Surrogate-model predictions

We ran surrogate r2SCAN+rVV10 on a film of BaAg$_5$(0001) on Co$_2$MnSn(111) and found that its work of separation is 2.55 J/m².
When a film of HoTl(100) on KGa$_3$(112) is calculated with surrogate r2SCAN+rVV10 (remark: this method failed a lab check: work of separation), the work of separation is 2.04 J/m².
We ran surrogate r2SCAN+rVV10 on the interface between Ce(111) and MgGa$_2$O$_4$(001) (spinel type) (remark: this method failed a lab check: a work of adhesion's change between two substrates) and found that its work of separation is 1.56 J/m².
When a film of BaTe$_3$(100) on SrF$_2$(110) is calculated with surrogate r2SCAN+rVV10, the work of separation is 0.22 J/m².
We ran surrogate r2SCAN+rVV10 on P63/mmc Pt2Si3(10-10) on P63/mmc Co(10-11) and found that its work of separation is 3.67 J/m².
We ran surrogate r2SCAN+rVV10 on P4/mbm Mo3B2(100) on I41/amd HfSiO4(100) (remark: this method failed a lab check: work of separation) and found that its work of separation is 1.89 J/m².
We ran surrogate r2SCAN+rVV10 on Pnnm CrB4(101) on I4/mmm Pa(110) and found that its work of separation is 4.18 J/m².
When Pm-3m ZrRu(110) on P63/mmc V2AlC(0001) is calculated with surrogate r2SCAN+rVV10, the work of separation is 4.52 J/m².
We ran surrogate r2SCAN+rVV10 on the interface between TiN(001) and RhSi(001) (FeSi type) (remark: this method has passed no lab check, and failed one on pairs that react) and found that its work of separation is 1.78 J/m².
When a film of TmIn$_3$(100) on Pm(0001) is calculated with surrogate r2SCAN+rVV10, the work of separation is 2.35 J/m².
We ran surrogate r2SCAN+rVV10 on a film of CsCl(110) on Ba$_2$CaWO$_6$(101) and found that its work of separation is 0.75 J/m².
We ran surrogate r2SCAN+rVV10 on I41md NbAs(001) on Fddd TiGe2(010) and found that its work of separation is 3.58 J/m².